Surrogate-model predictions:

ML-r2SCAN+rVV10 run on interface between Sr (001) and W-terminated W2B (001) (CuAl2 type) (remark: this method failed a lab check) finished: work of separation = 1.93 J/m²
ML-r2SCAN+rVV10 run on interface between AgMg (110) and PtCoO2 (11−20) (delafossite type) (remark: this method failed a lab check) finished: work of separation = 2.54 J/m²